Machine-learning estimates, not calculations

According to estimated HSE06, Lu on Y's site next to Mg on Y's site in cubic Y2O3 [Ia-3] has a complex binding energy for neutral defects (energy cost of separating the pair) of 0.12 eV.